| Crystal | Symmetry | System | Functional | Remark | Result |
|---|---|---|---|---|---|
| Hf | P6/mmm | dilute Ti solute | ML-r2SCAN | - | heat of solution with respect to the pure elemental solute 0.21 eV |
| LaPd3Ga4 | P4/mmm | - | ML-r2SCAN | - | Drude plasma energy ħΩ_p 5.70 eV |
| non-crystalline As70Si30 | - | - | ML-r²SCAN+D3 | a learned potential made the glass | estimated electronic gap not counting tail states 1.54 eV |
| bcc Na(100)/cubic MgAg(100) stack | - | - | ML-r²SCAN+rVV10 | this method failed a lab check | work of separation 1.17 J m-2 |
| bilayer AcAgP2Se6 | - | - | ML-r²SCAN+rVV10 | this method failed a lab check | work of separation 0.264 J m-2 |
| ordered LiGdSi0.5Sn0.5 | P6_3mc | - | ML-r2SCAN | - | Drude plasma energy ħΩ_p 1.11 eV |
| amorphous B2Ga2O7 on 4H-SiC | - | - | ML-r²SCAN with hybrid band edges | a learned potential made the glass; this method failed a lab check | electron injection barrier 0.67 eV |
| Ca2Pd3O8(10-11) surface | R-3m | - | ML-r2SCAN | - | VBM depth below vacuum 4.78 eV |
| cubic SrMg(111)/orthorhombic Si2N2O(100) stack | - | - | ML-r²SCAN+rVV10 | this method failed a lab check | work of separation 3.26 J m-2 |
| non-crystalline Ga9Si10Sb7Se74 (at.%) | - | - | ML-r²SCAN+rVV10 | a learned potential made the glass | density ρ 4.25 g cm⁻³ |
| InAs0.875P0.125/In0.9375Ga0.0625As0.625P0.375 on In0.125Ga0.875As(001) | - | - | ML-HSE06 + spin-orbit coupling | this method failed a lab check | valence band step from In0.9375Ga0.0625As0.625P0.375 to InAs0.875P0.125 0.16 eV |
| Sc3CrWO6S3 | Pmn2_1 | chromium–tungsten anti-site defect pair, charge: 0 | ML-r2SCAN | - | antisite pair formation energy (nearby sites) 2.45 eV |
| MgZnCoF6 | P-31c | - | ML-r²SCAN+U | without LO-TO splitting | maximum zone-center phonon frequency (no LO-TO splitting) 523 cm^-1 |
| K4MgCl6(11-23) surface | R-3c | - | ML-r2SCAN | - | VBM depth below vacuum 6.29 eV |
| tricobalt carbide (Co3C) | I-4 | (110)-oriented surface | ML-BEEF-vdW, on RPBE's structures | - | BEEF-vdW-computed energy of adsorption for OH -0.33 eV |
| NaGaTe2 | I4/mcm | - | ML-DD-r²SCANH with spin-orbit coupling | - | estimated band gap E_g 1.05 eV |
| CsRbGeCl2F4 | P2_1 | - | ML-r2SCAN | - | effective mass of a hole (m*_h) 11.5 m0 |
| GeSe2 | Fdd2 | As on Ge's site | ML-r²SCAN+rVV10 with HSE06 band edges | further charges may be stable | ε(+/0) − E_v 1.23 eV |
| a-SiO2/a-HfO2 interface with In–Be oxide interlayer (cation ratio 75:25) | - | - | ML-r2SCAN | a learned potential made the glass; this method failed a lab check; the HfO2 is largely crystalline | V_th shift -0.110 V |
| Co2ZrSi | Fm-3m | - | ML-r²SCAN, quasi-harmonic to first order | - | average linear CTE at room temperature (r2SCAN) 8.6 ppm/K |
| Ca3In4Ga2S12 | P-1 | - | ML-r2SCAN | - | electron effective mass 0.39 m0 |
| MnFe6Si(221) surface | Pm-3 | - | ML-r2SCAN | - | work function Φ 4.11 eV |
| ordered Hg0.5Zn0.5S | Pmn2_1 | H interstitial (H_i) | ML-r²SCAN with HSE06 band edges | further charges may be stable | ε(+/0) − E_v 1.47 eV |
| WSSe monolayer (Se side down) supported on Nb2CS2 | - | - | ML-r²SCAN+rVV10 with HSE06 band edges | this method failed a lab check | n-type Schottky barrier 1.97 eV |